Machine-learning estimates for possibly hypothetical materials (not calculations):

At the ML-r²SCAN with HSE06's shift level, amorphous Ge8Te59Se33 (remark: a learned potential made the glass; this method failed a lab check) shows a predicted E<sub>Tauc</sub> of 0.71 eV.